# Surrogate-model predictions for possibly hypothetical materials (not calculations)

[ML-HSE06 with spin-orbit coupling] Sb4As2Te3 (space group P-3m1, No. 164): estimated E_gap = 0.00 eV
[ML-r2SCAN meta-GGA] amorphous Al2O3–SiO2–Ta2O5 (43.6 mol% Al2O3, 49.6 mol% SiO2, 6.8 mol% Ta2O5) (remark: a learned potential made the glass): E_form = -3.02 eV per atom
[ML-r²SCAN on a learned potential's paths] YbPd2Al3 (space group P6/mmm, No. 191), interstitial Al diffusion, path: the easiest: barrier height for migration = 0.81 eV
[ML-HSE06 hybrid DFT] LaPd2PtB (space group P4mm, No. 99): estimated E_gap = 0.00 eV
[ML-r²SCAN+rVV10 with HSE06 band edges] Hf(0001) coating on PbWO4(101): n-type SBH = 1.21 eV
[ML-r2SCAN meta-GGA] MgAg12Ga3 (space group P4/mmm, No. 123): bare plasma frequency ωpl = 7.37 eV
[ML-r2SCAN meta-GGA] amorphous Si0.99Sc0.01O1.66N0.23 (remark: a learned potential made the glass): E_form = -2.64 eV per atom
[ML-r2SCAN meta-GGA] RhPb2/BeTe(110) Schottky junction: interfacial energy per unit area (γ_int) = 0.51 J/m2
[ML-HSE06 + spin-orbit coupling] Zn0.125Cd0.875Se/CdS0.1875Se0.3125Te0.5 on Zn0.5Cd0.5Te(001) (remark: this method failed a lab check): electron barrier from Zn0.125Cd0.875Se into CdS0.1875Se0.3125Te0.5 = 0.21 eV
[ML-r²SCAN+U+rVV10] CsCrCdCl6 (space group P312, No. 149): electron band mass = 18.5 m₀
[ML-HSE06 hybrid DFT] amorphous Si39Sb15Te30Se16 (at.%) (remark: a learned potential made the glass): estimated bandgap energy with band tails omitted = 1.71 eV
[ML-GW (G0W0 from HSE06)] K2Zn2ThSe3S2 (space group Cmcm, No. 63): estimated E_gap = 3.41 eV
[ML-r2SCAN meta-GGA] Li2MgIn (space group Fm-3m, No. 225): shear modulus G = 23.7 GPa
[ML-r²SCAN+rVV10 with HSE06 band edges] ZnSnP2(100) with an AuI(001) overlayer: hole barrier from AuI into ZnSnP2 = 0.23 eV
[ML-RPBE] (3 1 1) In5O2Tc surface (space group C2/c, No. 15): hydrogen adsorption energy calculated with the RPBE functional = -0.29 eV
[ML-r²SCAN+rVV10] ordered Mg0.75Cd0.25S (space group Pmn2_1, No. 31): isotope-pure κph at T = 300 K, averaged over directions (BTE, r2SCAN) = 9.1 W m⁻¹ K⁻¹